Estimated by a model fitted to DFT

formula	method	remark	result
Y(0001) on top of Mo-terminated SrMoO3(001)	ML-estimated r2SCAN+rVV10	this method has passed no lab check, and failed one on pairs that react	work of interfacial separation per unit area 2.85 J/m2
Fm-3m Ir(110) on Pm-3m Ti3InN(100)	ML-estimated r2SCAN+rVV10	-	interface separation energy 5.29 J/m2
TiB2(0001) (P6/mmm)/Mo2C(101) (Pbcn) interface	ML-estimated r2SCAN+rVV10	-	interface separation energy 5.2 J/m2
GdScO3(110) (Pnma)/GeO2(10-10) (P3_121) interface	ML-estimated r2SCAN+rVV10	-	interface separation energy 2.59 J/m2